Properties predicted by machine learning for real and hypothetical materials (not first-principles results):

Compound  Symmetry  Functional  Remark  Log moment slope with log volume
Zr2CoPdCu2Ni2  P-4m2  ML-DFT (r2SCAN)  -  1.61
La3RuC3  Cmcm  ML-DFT (r2SCAN)  -  2.97
NbFeCo4As4P  Fmm2  ML-DFT (r2SCAN)  -  3.83
BaCo2RuO5  P3m1  ML-r²SCAN+U  -  0.25
Nd3Ni6Si2  P-1  ML-DFT (r2SCAN)  4f moments left out  4.21
CrRh7  Fm-3m  ML-DFT (r2SCAN)  -  1.54
Y2Ru2O7  P-31m  ML-DFT (r2SCAN)  -  0.37
MgMnV(SbO4)2F2  P-1  ML-r²SCAN+U  -  0.08
KNiHPbAs2O9  P-1  ML-r²SCAN+U  -  0.01
Ba3MnBi5  P63/mcm  ML-r²SCAN+rVV10  -  0.29